formula; theory; remark; result
Si43S57 glass; ML-r²SCAN+D3; a learned potential made the glass; estimated gap without tail states 2.58 eV
Si0.72Y0.17Mg0.11O0.979N0.551 glass; ML-HSE; a learned potential made the glass; estimated gap with tail states 4.50 eV
amorphous As29Ga27Si44; ML-r²SCAN+D3; a learned potential made the glass; estimated gap without tail states 1.75 eV
Si0.6Al0.4O1.137N0.442 glass; ML-HSE; a learned potential made the glass; estimated gap with tail states 4.63 eV
amorphous S60Y40 oxynitride with 29% N; ML-HSE; a learned potential made the glass; estimated gap with tail states 4.31 eV
amorphous Si38Mg30La18Y14 oxide; ML-HSE; a learned potential made the glass; estimated gap with tail states 5.54 eV
Ge26As14Se60 glass; ML-r²SCAN+D3; a learned potential made the glass; estimated gap without tail states 1.65 eV
Ga37Si17Te18S28 glass; ML-r²SCAN+D3; a learned potential made the glass; estimated gap without tail states 1.63 eV